ML-HSE06 + spin-orbit coupling predicts that GaAs0.25Sb0.75/Al0.5Ga0.5Sb on InAs(001) (remark: this method failed a lab check) has a valence-band offset (GaAs0.25Sb0.75 minus Al0.5Ga0.5Sb) of 0.16 eV.